Calculated results with some random noise added

Within approximate HSE06, the Mg_Ga-V_Ga complex in zinc-blende GaAs [F-43m] (remark: Mg_Ga–v_Ga can rearrange into a lower defect) is found to have a -2/-3 level relative to the VBM of 0.4 eV.
The Sr_Hf-Sr_Hf pair in HfO2 [Pca21] was studied in approximate HSE06, where its pair binding energy (Sr_Hf(-1) + Sr_Hf(0) → Sr_Hf–Sr_Hf(-1)) equals 0.76 eV.
Within approximate HSE06, substitutional Ti on the Al site and H at an interstitial site on neighbouring sites in α-Al2O3 [R-3c] is found to have a position of the -1/-2 level above the VBM of 7.16 eV.
The nearest-neighbour configuration of Zr at a site normally held by Al and a single Ca atom replacing Al in wurtzite AlN was studied in approximate HSE06, where its binding energy (positive if they attract) (Ca_Al(0) + Zr_Al(+1) → Ca_Al–Zr_Al(+1)) equals 0.34 eV.
Substitutional Be on the Si site in the first coordination shell of the O_i defect in 4H-SiC was studied in approximate HSE06 (remark: Be_Si–O_i can rearrange into a lower defect), where its equilibrium binding energy at mid-gap equals 1.09 eV.
Within approximate HSE06, the 1NN complex of an extra H atom between lattice sites with a single Ag atom replacing Si in diamond cubic Si (remark: at or just beyond a band edge in HSE06) is found to have a ε(+2/+1) referenced to the valence band edge of 0.36 eV.
A vacancy on the gallium site beside an aluminum atom occupying a gallium site in β-Ga2O3 [C2/m] was studied in approximate HSE06 (remark: the host may rearrange around Al_Ga–v_Ga(-2); Al_Ga–v_Ga can rearrange into a lower defect), where its -2/-3 transition level relative to the CBM (downward) equals 2.14 eV.
Within approximate HSE06, the B_Mg substitutional defect adjacent to a single F atom replacing O in rock-salt MgO (remark: B_Mg–F_O can rearrange into a lower defect) is found to have a binding energy (attraction positive) for B_Mg(0) + F_O(+1) → B_Mg–F_O(+1) of 0.82 eV.